Learned estimates of DFT results for materials that may not exist (not calculations).

When K2Cd4MnO4(IO4)(OH)8 (P-1) is calculated with ML-GW (G0W0 from HSE06), the estimated band gap is 3.80 eV. We ran ML-HSE06 on Hf5O6S4 (I4/mmm) and found that its estimated band gap is 2.36 eV. We ran ML-HSE06 on barium zinc titanium oxide (BaZn2Ti8O19) (P1) and found that its estimated band gap is 4.34 eV. We ran ML-HSE06 on francium rubidium yttrium chloride (Fr2RbYCl6) (Pmc21) and found that its estimated band gap is 6.25 eV. We ran ML-DD-r2SCANH with spin-orbit coupling on AgIn5Zr2(AlO3)8 (R-3) and found that its estimated band gap is 4.71 eV. We ran ML-GW (G0W0 from r2SCAN) on CsAuTe (Pmma) and found that its estimated band gap is 2.36 eV. We ran ML-HSE06 on SrGaIO6 (P-31c) and found that its estimated band gap is 4.74 eV. When GaGeSi2N5 (P21/m) is calculated with ML-HSE06, the estimated band gap is 3.98 eV. When Sr5LaAlHf3Ge2O18 (C2) is calculated with ML-HSE06, the estimated band gap is 5.91 eV. We ran ML-HSE06 on potassium bismuth fluoride (K2BiF5) (Pnma) and found that its estimated band gap is 6.19 eV. When Ag2CuMnF8 (C2) is calculated with ML-HSE06, the estimated band gap is 0.91 eV. When potassium palladium sulfide (K2Pd3S4) (Fddd) is calculated with ML-HSE06, the estimated band gap is 2.08 eV.